Output of a DFT surrogate

Calculations on BiNaSi₂O₆ (C2/c) with ML-HSE06 hybrid DFT yield an estimated direct gap Eg^dir of 5.22 eV. Calculations on AlAgAuNb (P3) with ML-r2SCAN meta-GGA yield a ΔHf (incl. SOC) of -0.22 eV atom⁻¹. With ML-r2SCAN meta-GGA, we obtain for Ba2Sr2MgSn3 (Cm) a spectral extent of optical hyperbolicity of 0.000 eV. Calculations on orthorhombic P(010)/cubic ZnS(110) with ML-r²SCAN+rVV10 yield an interfacial dipole energy of -0.07 eV. Calculations on orthorhombic Pd₃Te₂(110)/cubic Cr(111) with ML-r²SCAN+rVV10 yield a work function of Pd₃Te₂ minus that of Cr of 1.14 eV. Calculations on C₁₈F₁₂P₆O₄Zn (C2) with ML-r²SCAN and r²SCAN+rVV10 yield a highest infrared-active longitudinal optical mode frequency of 1713 1/cm. Calculations on InLaS₂ (P6₃/mmc) (absolute temperature 300 K) with ML-r²SCAN+rVV10 yield a heat-capacity-weighted anharmonic phonon linewidth as a percentage of frequency of 6.57. Calculations on GdFrSe₂ (R3̄m) (absolute temperature 300 K) with ML-r²SCAN+rVV10 yield a lattice contribution to the thermal conductivity with 100 nm grains of 1.94 W m⁻¹ K⁻¹.